Estimated by a model fitted to DFT

Formula & Symmetry & Case & Theory & Binding energy evaluated at the conduction band's bottom [eV] \\
\hline
InGaZnO4 & P2/m & substitutional Cd on the In site next to Mg at a site normally held by In, an ordered alloy & ML-HSE06 & -0.35 \\